Estimates, from a fitted model

Re: ML-estimated E_g^dir of Y6Cd3In2NiS16
It's 0.67 eV.
Q: What is the ML-estimated melting temperature of hafnium tetrabromide?
A: 678 K.
orthorhombic BaCS3 (space group Pnma) has an ML-estimated polycrystalline bulk modulus of 35 GPa.
material=Tm(TlTe)3, property=ML-estimated band gap, value=0.38 electron volts
CaGa2Te4 is known to have a room-temperature ML-estimated energy gap of 1.1 eV.
Typical value at room temperature, ML-estimated formation enthalpy of ditantalum hydride: -0.16 eV/atom
ML-estimated a-axis lattice constant of tetragonal Ce3Sm(CoAs)8 [I4/mmm] is 4.574 Å at RT.
Furthermore, cubic C0.3B0.7 [Fd-3m] exhibits an ML-estimated bandgap of 2.50 eV.
GaCo2 | ML-estimated ΔH_f | -0.15 eV atom⁻¹
We take the ML-estimated C12 of Co2SiSn to be 122 GPa.
The material of interest, GaSiO3, has an ML-estimated bulk modulus of 77 gigapascals.
NaSnSb datasheet
ML-estimated direct gap (typ.): 0.28 electronvolts